Surrogate-model predictions

formula & case & functional & migration barrier [eV] \\
\hline
C54 TiSi$_{2}$ & diffusion of the $\mathrm{Li_{Ti}}$-$\mathrm{V_{Ti}}$ complex & ML-estimated r2SCAN & 3.03 \\